Estimates, from a fitted model

Columns: ML-estimated refractive index; ML-estimated melting point [K]; ML-estimated band gap [eV]
ScIO (P4/nmm, #129): 2.19 1700 3.5
BaLi3VCO7: 1.78 1100 3.4
Mn2Cl2SO6: 1.90 650 2.1
Rb2BaH4Cl4O2: 1.58 650 6.6
(PH4)2PdBr4 (P4/mmm, #123): 1.90 390 2.7
ZnH6S2O2: 1.70 560 4.5
GdZnB5S10 (P2_1/c, #14): 2.39 1200 3.0
(NH4)2FeCl4: 1.67 500 3.2